Estimates, from a fitted model

ML-estimated Debye temperature [K]:
Er4Co0.04Ru1.96In0.98As4: 260
Mo0.88Co0.12: 430
SBi2: 156
PrRhSi3: 384
PZrRh: 441
MgPd0.375Ag0.875Sb: 210
Y2Nb: 234
BaFe8Cu3Ge8: 366
Mg0.7Sn0.3SbPd1.25: 228
TaDyZr: 197
Sr2Co2NiAs2O2: 269
Nb4SiGd: 317
LuOs2SiN: 296
CsNbFe2O6 (Pmn2_1): 353
CaAuPb2: 145
Al17P4: 462
Sr2CuTe0.4Mo0.6O6: 399
Fe0.44Ni1.56: 453
Hf2Ga2In: 280
GdAl6Cr6: 493
Ru0.7Ti0.3Al3 (Pm-3m): 469
Ta0.65Hf0.35: 183
Be2PtO4: 573
CdS0.04Se0.96: 183